Within ML-r2SCAN, amorphous TaTiOx (Ta:Ti = 81:19) (remark: a learned potential made the glass) is found to have a static dielectric constant of 21.

Within ML-r2SCAN, a single Ca ↔ Au site swap in SnAu5Ca2 (#107) (charge: 0) is found to have an energy to exchange two nearby atoms of 1.2 eV.